In place of calculations or measurements, all entries below give a machine-learned model's estimate of what the named method would yield. Some random noise has been added.

Here the pair binding energy (neutral charge states, negative if unbound) for SiGe, ordered as zinc blende (the real alloy is random) with substitutional Zn on the Si site sitting right next to substitutional Hf on the Ge site is given by estimated HSE06 as about 0.67 eV.
In estimated r2SCAN+rVV10, the separation energy per unit area (after relaxation, impurity kept on the side that minimizes the energy) associated with Sn(100) bonded to TiN(001) (rock salt structure) with B at a dose of 1.3e15 cm^-2 in between (remark: this method has passed no lab check, and failed one on pairs that react) is 1.9 J/m2.
Note that the estimated r2SCAN bulk-to-interface transfer energy (dopant energy at the best interface site minus that in the semiconductor) for Fe at an interstitial site located at the Si(001)/TiPt3 (relaxed from COD 1539263) boundary (remark: an idealized interface) is about -1.2 eV.
In the case of SiGe, ordered as zinc blende (the real alloy is random) containing Pd at an interstitial site and interstitial Nb as nearest neighbours, the neutral complex binding energy from estimated HSE06 is 1.28 eV.
For an interface holding B impurities at 3.8e14 cm⁻² between Au(001) and Si-ended CoSi(111) (FeSi structure) (remark: not checked against measurements), the work of adhesion (energy per area to part the interface into relaxed surfaces, leaving the impurity where the energy is lower) at the estimated r2SCAN level of theory is 2.39 J/m2.
The estimated HSE06 result for the interstitial trapping energy of an interstitial Mo atom attached to the N2V cluster in silicon (remark: all defects neutral) is about 1.62 eV.
The estimated HSE06 prediction for the pair stabilization energy (energy saved by combining two neutral defects into a neutral complex) of the V_Ga defect and As on the Sb sublattice side by side in zinc-blende GaSb is 0.3 eV.
The value we adopt for the estimated HSE06 pairing energy (isolated neutral defects minus neutral pair, positive if bound) of SiGe (F-43m) containing Sc occupying one Ge site and the Ni interstitial as nearest neighbours is 2.8 eV.
In this work, the complex binding energy (sum of the two neutral formation energies minus that of the neutral pair) for Si containing the N_i defect and the Pt_i defect as nearest neighbours at the estimated HSE06 level is 2.08 eV.
In this work, the segregation energy for Sn substituting for Si at the interface of amorphous In0.9P0.1O1.6 on Si(001) (remark: an idealized interface; a learned potential made the glass) at the estimated r2SCAN level is 0.23 eV.
Next is Pd2Si(10-11) (Fe2P structure) coated with Ta(110), with 1.3e15 Ti atoms per square centimetre at the boundary (remark: this method has passed no lab check, and failed one on pairs that react), where estimated r2SCAN+rVV10 puts the impurity-modified work of separation at about 3.81 J/m2.
[estimated r2SCAN] The separation energy per unit area (after relaxation, impurity kept on the side that minimizes the energy) for Ga(010)/TiSi(001) (FeB structure) with 7.6 atoms/nm² of N between film and substrate (remark: not checked against measurements) is about 1.06 J/m2.
Method: estimated r2SCAN+rVV10; property: relaxed separation energy per unit area; structure: the Mo(110)/Co-ended FeSi-type CoSi(111) interface with a sheet density of 4.0e14 C atoms per cm² (remark: this method has passed no lab check, and failed one on pairs that react); value: about 4.0 J/m2.
Estimated r2SCAN | an interface holding a sheet density of 7.8e14 N atoms per cm² between Mo(110) and N-ended Ta2N(11-21) (ε-Fe2N structure) (remark: not checked against measurements) | relaxed work of adhesion | 3.01 J/m²
For the pairwise binding energy of B substituting for Hf and vanadium on the Hf sublattice on neighbouring sites in HfO2 (P21/c) (remark: all defects neutral), estimated HSE06 yields about 4.1 eV.
The estimated r2SCAN work of separation (relaxed separated slabs minus the joined interface, per unit area, with the impurity on its preferred side) for Ga(010) on TiO2(110) (rutile structure) with 3.5e14 atoms/cm² of C trapped beneath the film (remark: not checked against measurements) is 0.8 J/m2.
